According to ML-RPBE, the (0001) facet of hexagonal LiRu7Rh4 (P-6m2) has an oxygen adsorption energy calculated with the RPBE functional of 0.12 eV.

According to ML-hybrid DFT (HSE06), rhombohedral Mn3TeO6 (R-3) has an ε_inf of 3.81.